ML estimates for materials that may not exist:

[ML-HSE06 + spin-orbit coupling] In0.25Ga0.75As0.8125Sb0.1875/GaSb, pseudomorphic on InP(001) (remark: this method failed a lab check): valence band offset ΔE_v (positive if lower in GaSb) = -0.6 eV
[ML-HSE06 + spin-orbit coupling] In0.5Al0.1875Ga0.3125As/GaAs0.375Sb0.625 on InP(001) (remark: this method failed a lab check): valence band offset ΔE_v (positive if lower in GaAs0.375Sb0.625) = -0.6 eV